Within ML-DFT-r2SCAN, the CaFeOTe (001) surface [Pnma, No. 62] (from the bulk band edges) is found to have an electron affinity of 2.6 eV.
Within ML-DFT-HSE06, the Sr2NiF6 (001) surface [I4/mmm, No. 139] (from the bulk band edges) is found to have an electron affinity of 1.1 eV.
the Ag2SiTe3 (111) surface [Cc, No. 9] (from the bulk band edges) was studied in ML-r2SCAN+rVV10, where its electron affinity equals 4.4 eV.
Within ML-DFT-HSE06, the MnCd2Pt2F14 (110) surface [P-1, No. 2] (from the bulk band edges) is found to have an electron affinity of 5.4 eV.
the Ba3Ce2O5Cl2 (001) surface [I4/mmm, No. 139] (from the bulk band edges) was studied in ML-r2SCAN+U, where its electron affinity equals 2.1 eV.
the In4Ti3O12 (20-1) surface [P1, No. 1] (from the bulk band edges) was studied in ML-DFT-HSE06, where its electron affinity equals 3.9 eV.
the Sc6PbO12 (10-11) surface [R-3, No. 148] (from the bulk band edges) was studied in ML-DFT-HSE06, where its electron affinity equals 5.6 eV.
Within ML-DFT-HSE06, the ordered In0.75Al1.25O3 (110) surface [Ia-3d, No. 230] (from the bulk band edges) is found to have an electron affinity of 3.8 eV.
the Hg2MgHfS5 (100) surface [Cmc2_1, No. 36] (from the bulk band edges) was studied in ML-DFT-HSE06, where its electron affinity equals 4.4 eV.
the C14H10LiN5O3S2 (001) surface [P2/c, No. 13] (from the bulk band edges) was studied in ML-r2SCAN+rVV10, where its electron affinity equals 3.8 eV.
Within ML-DFT-r2SCAN, the HfO2 (10-10) surface [P3_221, No. 154] (from the bulk band edges) is found to have an electron affinity of 1.8 eV.
Within ML-r2SCAN+U, the Sr2AlCrO6 (011) surface [P2_1/c, No. 14] (from the bulk band edges) is found to have an electron affinity of 5.5 eV.